Estimates for ideal, clean interfaces

crystal, method, remark, result
Fm-3m InTe(100) on P2/c InNbO4(110), estimated r2SCAN+rVV10, this method failed a lab check: work of separation, work of interfacial separation 0.7 J m-2
film of TaN (10-10) [P-62m] on TbHg (111) [Pm-3m], estimated r2SCAN+rVV10, -, work of interfacial separation 3.7 J m-2
film of BaZnOS (010) [Cmcm] on Sr3Sn2O7 (100) [Cmcm], estimated r2SCAN+rVV10, -, work of interfacial separation 0.4 J m-2
Pnna GeAsSe(001) on P21/c TaON(100), estimated r2SCAN+rVV10, -, work of interfacial separation 0.3 J m-2
Li (110) coating on Ni2B (101), estimated r2SCAN+rVV10, "this method has passed no lab check, and failed one on pairs that react", work of separation (WoS) 2.7 J m-2
film of Pt (111) [Fm-3m] on NbGa3 (101) [I4/mmm], estimated r2SCAN+rVV10, -, work of interfacial separation 4.2 J m-2
film of MoSe2 (0001) [P6_3/mmc] on Na2S5 (110) [Pnma], estimated r2SCAN+rVV10, -, work of interfacial separation 0.2 J m-2
La (001) coating on ZrC (110), estimated r2SCAN+rVV10, "this method has passed no lab check, and failed one on pairs that react", work of separation (WoS) 3.4 J m-2
film of Hf2Si (001) [I4/mcm] on V3Si (100) [Pm-3n], estimated r2SCAN+rVV10, -, work of interfacial separation 4.5 J m-2
film of Cu3Au (100) [Pm-3m] on LaAlO3 (11-20) [R-3c], estimated r2SCAN+rVV10, this method failed a lab check: work of separation, work of interfacial separation 1.2 J m-2
film of Hf5Te4 (110) [I4/m] on TaRu (111) [P4/mmm], estimated r2SCAN+rVV10, -, work of interfacial separation 2.5 J m-2
film of LaCd (110) [Pm-3m] on ZrSe3 (001) [P2_1/m], estimated r2SCAN+rVV10, this method failed a lab check: work of separation, work of interfacial separation 2 J m-2
film of Pt3Si (10-1) [C2/m] on Ir (110) [Fm-3m], estimated r2SCAN+rVV10, -, work of interfacial separation 4.5 J m-2
film of Ca3PN (110) [Pm-3m] on CsHgF3 (110) [Pm-3m], estimated r2SCAN+rVV10, -, work of interfacial separation 2.2 J m-2
film of Ta3Al2C (100) [P4_132] on Pb3O4 (100) [Pbam], estimated r2SCAN+rVV10, this method failed a lab check: work of separation, work of interfacial separation 3.9 J m-2
film of VTc (100) [Pm-3m] on Ta2Ni (101) [I4/mcm], estimated r2SCAN+rVV10, -, work of interfacial separation 5.7 J m-2
film of Ca (100) [Fm-3m] on TiB (001) [Pnma], estimated r2SCAN+rVV10, -, work of interfacial separation 2 J m-2
I4/mcm Zr2Si(101) on C2/m Ni3Sn4(100), estimated r2SCAN+rVV10, -, work of interfacial separation 3.3 J m-2
Im-3m Li(100) on Pmc21 ScAlN2(100) [wurtzite (11-20)], estimated r2SCAN+rVV10, this method failed a lab check: work of separation, work of interfacial separation 1.6 J m-2
film of Cu2GeTe3 (010) [Imm2] on Ba3Nb2O8 (0001) [R-3m], estimated r2SCAN+rVV10, this method failed a lab check: work of separation, work of interfacial separation 0.3 J m-2
film of PdCoO2 (0001) [R-3m] on Nb3B4 (001) [Immm], estimated r2SCAN+rVV10, -, work of interfacial separation 5.3 J m-2
film of FePd (101) [P4/mmm] on AlP (110) [F-43m], estimated r2SCAN+rVV10, this method failed a lab check: work of separation, work of interfacial separation 2 J m-2
film of Sr (0001) [P6_3/mmc] on MgAg (110) [Pm-3m], estimated r2SCAN+rVV10, -, work of interfacial separation 1.4 J m-2
R32 Ni3Se2(10-11) on I4/mcm Ta2Ni(110), estimated r2SCAN+rVV10, -, work of interfacial separation 3.6 J m-2
Mg (0001) coating on corundum-structured Ga2O3 (0001), estimated r2SCAN+rVV10, this method failed a lab check: a work of adhesion's change between two substrates, work of separation (WoS) 1.9 J m-2
film of FeAs2 (001) [Pnnm] on Rb2PtCl6 (111) [Fm-3m], estimated r2SCAN+rVV10, -, work of interfacial separation 0.7 J m-2
film of ZnPdF6 (0001) [R-3] on Se (10-10) [P3_121], estimated r2SCAN+rVV10, -, work of interfacial separation 0.5 J m-2
P63/mmc NiSb(10-11) on P63/mcm Zr5Al3C(10-10), estimated r2SCAN+rVV10, -, work of interfacial separation 3 J m-2
film of MoTe2 (0001) [P6_3/mmc] on CaCd2P2 (0001) [P-3m1], estimated r2SCAN+rVV10, -, work of interfacial separation 0.5 J m-2
TiAl (101) coating on Sn-terminated CaSnO3 (010), estimated r2SCAN+rVV10, this method failed a lab check: a work of adhesion's change between two substrates, work of separation (WoS) 3.6 J m-2
film of PaAs2 (001) [P4/nmm] on ZnCl2 (010) [Pna2_1], estimated r2SCAN+rVV10, this method failed a lab check: work of separation, work of interfacial separation 0.7 J m-2
film of LaPd3 (111) [Pm-3m] on PtGe (011) [Pnma], estimated r2SCAN+rVV10, -, work of interfacial separation 2.4 J m-2